Calculated results with some random noise added

* monoclinic ZrO2 (P21/c), C at an O site next to a Sc_Zr substitution: approximate HSE06 (remark: C_O–Sc_Zr(+3) has rearranged away from the named sites) thermodynamic charge transition level (+3/+1) from the valence band 3.23 eV